Estimates for ideal, clean interfaces

When chalcopyrite CuBS2 (110) covered by cubic Co2MnGa (111) is calculated with surrogate r2SCAN+rVV10 (remark: this method failed a lab check: work of separation), the interface separation energy is 2.05 J m⁻². When Fm-3m Au(100) on P-3m1 CaCd2P2(10-11) is calculated with surrogate r2SCAN+rVV10 (remark: this method failed a lab check: work of separation), the interface separation energy is 1.39 J m⁻². We ran surrogate r2SCAN+rVV10 on cubic BaSe (100) covered by cubic Sc3InN (100) (remark: this method failed a lab check: work of separation) and found that its interface separation energy is 1.17 J m⁻². We ran surrogate r2SCAN+rVV10 on cubic SrTiO3 (110) covered by cubic ScSe (100) (remark: this method failed a lab check: work of separation) and found that its interface separation energy is 1.32 J m⁻². When tetragonal Rb2HgO2 (001) covered by zinc-blende AgI (100) is calculated with surrogate r2SCAN+rVV10, the interface separation energy is 0.27 J m⁻². We ran surrogate r2SCAN+rVV10 on orthorhombic CuTe (001) covered by α-Co2Si (100) and found that its interface separation energy is 2.14 J m⁻². We ran surrogate r2SCAN+rVV10 on trigonal SrZn2P2 (0001) covered by cubic Li2Te (111) and found that its interface separation energy is 0.55 J m⁻². When P63/mcm Hf5Ge3(10-11) on P63/mcm Hf5Si3(10-11) is calculated with surrogate r2SCAN+rVV10, the interface separation energy is 4.02 J m⁻².